Neural-network predictions for materials that may not exist:

ML-PBEsol predicts that RhCo2Sb (space group No. 225) has a phonon-limited resistivity at 300 K of 17.2 μΩ cm.